Source of all values: a machine-learned model estimating the named method's output, not calculations or measurements. Some random noise has been added.

ML-predicted r²SCAN | the interface between Ir (111) and quartz-type GeO2 (0001) containing B at 1/4 monolayer coverage (remark: not checked against measurements) | relaxed separation work (lower of the values for leaving the impurity on the film or on the substrate) | 0.0 J/m2
Property: total binding energy (fully separated minus clustered, neutral charge states throughout); system: a vacancy decorated with one Te and two Be on adjacent substitutional sites in α-germanium; ML-predicted HSE value: about 4.1 eV.
In ML-predicted r²SCAN, the segregation energy per atom (most stable interface position minus a position inside the semiconductor) associated with an extra C atom between lattice sites at the junction of ScGe and Si (110) (remark: an idealized interface) is about -2.7 eV.
The ML-predicted r²SCAN data give the segregation energy per dopant atom for the LaIr2 (relaxed from COD 2310884)/SiGe (100) heterointerface hosting substitutional N (remark: an idealized interface) as -3.06 eV.
The interstitial trapping energy (energy before capture minus energy after, neutral charge states throughout) that ML-predicted HSE assigns to the complex formed when one Cr atom in an interstitial position joins a complex of one vacancy and four Te on adjoining lattice sites in Si-I is 0.22 eV.
For a single vanadium interstitial held at a vacant site bordered by one Al in substitutional positions in Ge (remark: all defects neutral), the interstitial-to-cluster binding energy expected from ML-predicted HSE is 2.4 eV.
Question: For Pt_Cd-Hᵢ in cubic cadmium telluride, what is the pair binding energy (neutral defects, positive if bound) in ML-predicted HSE? Answer: 1.91 eV.
Note that the ML-predicted r²SCAN dopant segregation energy for an interstitial Pd atom at the interface that Si (100) forms with RhGe (remark: an idealized interface) is about -1.69 eV.
Going by ML-predicted HSE, the binding energy for neutral pair from neutral constituents (positive if bound) for interstitial Nb complexed with Bi incorporated on the O sublattice (Nbᵢ–Bi_O) in rutile TiO₂ (P4₂/mnm, no. 136) should be -0.1 eV.
